Machine-learning estimates, not calculations

Compound	Symmetry	Case	Method	Remark	(+1/0) thermodynamic transition level above the valence band edge [eV]
monoclinic O2Zr	P2_1/c, No. 14	Cr–Ni defect pair (Cr_i–Ni_i)	ML-DFT-HSE06	shallow levels aren't counted	3.84